Estimated by a model fitted to DFT

{"compound": "Pbcn Mo2C(010) on Fd-3m ZrW2(111)", "method": "ML-r2SCAN+rVV10", "work of separation per unit area [J/m²]": 5.37}
{"compound": "I4/mcm TiSb2(101) on I-42d AgInS2(101)", "method": "ML-r2SCAN+rVV10", "remark": "this method failed a lab check: work of separation", "work of separation per unit area [J/m²]": 1.05}
{"compound": "Au(111)/GaP(111)A junction", "method": "ML-r2SCAN+rVV10", "remark": "this method failed a lab check: work of separation", "work of separation per unit area [J/m²]": 1.8}
{"compound": "YGa2(10-11)/AgInS2(110) junction", "method": "ML-r2SCAN+rVV10", "remark": "this method failed a lab check: work of separation", "work of separation per unit area [J/m²]": 1.48}
{"compound": "AgAlTe2(110)/CuBSe2(110) junction", "method": "ML-r2SCAN+rVV10", "work of separation per unit area [J/m²]": 0.33}
{"compound": "InSb(110)/IrSb3(110) junction", "method": "ML-r2SCAN+rVV10", "work of separation per unit area [J/m²]": 1.3}
{"compound": "TiAl(001)/Ti(10-11) junction", "method": "ML-r2SCAN+rVV10", "work of separation per unit area [J/m²]": 4.51}
{"compound": "Si-terminated CoSi(111)–TiAl(101) interface", "method": "ML-r2SCAN+rVV10", "remark": "this method has passed no lab check, and failed one on pairs that react", "interface separation energy [J/m²]": 3.79}